Surrogate-model predictions for materials that may not exist (not first-principles results).

With ML-r2SCAN, we obtain for Mn2Ga9 in P21/c a bulk modulus B of 67 GPa.

With ML-HSE06, we obtain for LaGd3O6 in No. 146 a predicted band gap of 5.52 eV.